| Crystal | Functional | Remark | Work of separation W_sep [J/m^2] |
|---|---|---|---|
| Fm-3m LaS(100) on Fd-3m Si(100), fit 2 | ML-r2SCAN+rVV10 | this method failed a lab check | 1.68 |